Machine-learning estimates, not calculations

1. monoclinic ZrO2 (space group P21/c), Ta at a site normally held by Zr in the first coordination shell of W occupying one Zr site: surrogate HSE06 (remark: shallow levels aren't counted) ε(+2/+1) above the valence band maximum 3.34 eV
2. zinc-blende ZnSe, Ga_Zn-Y_Zn complex: ML-predicted HSE06 (remark: shallow levels aren't counted) +2/0 charge-state transition energy above the VBM 2.06 eV
3. silicon, Sb on Si's site next to interstitial Co: ML-predicted HSE06 (remark: shallow levels aren't counted) (+2/+1) level measured from the valence band maximum 0.74 eV
4. CdTe, Sb interstitial, q = +3, zinc-blende: ML-estimated r2SCAN hopping barrier for long-range diffusion 1.01 eV
5. zinc-blende AlAs, I_As-Si_Al complex: surrogate HSE06 (remark: shallow levels aren't counted) ε(0/-1) − E_V 2.01 eV
6. polar orthorhombic HfO2 (space group Pca21), substitutional Sc on the Hf site and the P-on-O substitution on neighbouring sites: ML-estimated HSE06 binding energy of the pair in charge state +2 1.11 eV
7. Ga2O3 (space group C2/m), interstitially diffusing Pd with charge +1, β-phase: estimated r2SCAN migration barrier 0.23 eV
8. α-Al2O3, nearest-neighbour pair of substitutional Ti on the Al site and Ta on the Al sublattice: ML-predicted HSE06 pair binding energy at total charge +1 0.66 eV